Approximate values: calculated results with some random noise added.

The approximate r2SCAN+rVV10 prediction for the Wad (unrelaxed) of the Sn(100)/MoS2 monolayer contact is about 0.22 J/m^2.
Note that the approximate r²SCAN partitioning energy (bulk Al0.25Ga0.75N minus bulk GaN) for substitutional Fe on the Al or Ga site at the Al0.25Ga0.75N/GaN(0001) heterointerface (2.85 x 10^14 cm^-2) is about -0.13 eV.
The predicted binding energy Eb (neutral defects, positive if bound) for the H-P pair (H_i–P_Ge) in zinc blende SiGe (ordered arrangement of the alloy atoms), using approximate HSE, is 1.50 eV.
If approximate PBE0 is used for Al on Zr's site next to interstitial F in monoclinic ZrO2 (P21/c) (remark: Al_Zr–F_i(0) can rearrange into a lower defect; Al_Zr–F_i can rearrange into a lower defect), the resulting (-2/0) charge transition level above the VBM is 2.19 eV.
The predicted barrier height ΦBp for C49-TiSi2 on Si(111), with segregated Be (remark: this method failed its lab check), using approximate r2SCAN with HSE06 band edges, is 0.8 eV.
With exchange and correlation described by approximate HSE, the metastable (0/+1) charge transition level above the VBM for the H-C pair (H_i–C_Si) in beta-Si3N4 is 2.63 eV.
With approximate HSE, the binding energy Eb (neutral defects, positive if bound) for the Ti-La pair (Ti_Al–La_Al) in α-Al2O3 (R-3c, #167) is about 0.0 eV.
Approximate HSE06 with spin–orbit coupling | the GaAsSb (Sb content 50%)/InAlAs (In content 68.75%) heterojunction, coherently strained to (110)-oriented InP | valence-band edge of GaAs0.5Sb0.5 above that of In0.6875Al0.3125As | 0.55 eV
For the upper-bound estimate of the three-dimensional migration energy barrier for migration of the Pt interstitial in tetragonal SnO (q=0), the approximate r²SCAN value is 2.70 eV.
Based on approximate HSE, the metastable (-1/0) charge transition level below the CBM for the O-Ge pair (O_i–Ge_Y) in cubic Y2O3 (Ia-3, #206) (remark: Ge_Y–O_i(-1) is lower with its parts further apart) is estimated at about 4.3 eV.
The binding energy Eb ((V_O-H_i)^{+1} from V_O^{0} + H_i^{+1}, positive if bound) obtained with approximate PBE0 for a vacancy of O next to interstitial H in alpha-quartz SiO2 (P3221) is about 1.39 eV.
Estimated conduction-band edge of K0.5Na0.5Ta0.75Nb0.25O3 above that of BaZr0.5Ti0.5O3 for the BaZr0.5Ti0.5O3/K0.5Na0.5Ta0.75Nb0.25O3 heterojunction, coherently strained to (001)-oriented La0.5Y0.5ScO3 (remark: this method failed a lab check: barrier for electrons) (approximate dielectric-dependent hybrid with spin–orbit coupling): about -0.56 eV.
The table lists the approximate r²SCAN E(solute at interface) − E(solute in bulk GaAs) for interstitial Cu at the Al0.5Ga0.5As/GaAs(001) interface (0.78 x 10^14 cm^-2) as -0.2 eV.
Property: (-1/+2) charge transition level above the VBM; system: Li on Zn's site next to N on O's site in wurtzite ZnO (P63mc) (remark: the host may rearrange around Li_Zn–N_O(+2)); approximate r²SCAN value: about 0.11 eV.
For C in place of As at the interface of In0.5Al0.5As on In0.5Ga0.5As(001) (1.44×10¹⁴ per cm²), the E(solute at interface) − E(solute in bulk In0.5Al0.5As) expected from approximate HSE is -0.04 eV.
We report the approximate r²SCAN lowest energy found at a separation of 4.92 Å relative to the nearest-neighbor pair (charge state -2) for C on O's site next to Sn on Hf's site in monoclinic HfO2 (P21/c) as about 0.72 eV.
The table lists the approximate r2SCAN+rVV10 W_sep for a Pa-3 PdAs2(111)/P-3m1 La2O2Se(0001) stack (remark: this method failed a lab check: work of separation) as 1.48 J/m^2.
[approximate r²SCAN] The interfacial segregation energy (Si bulk reference) for Se in place of Ge or Si at the interface of Ge on Si(110) (1.59×10¹⁴ per cm²) is about -0.09 eV.
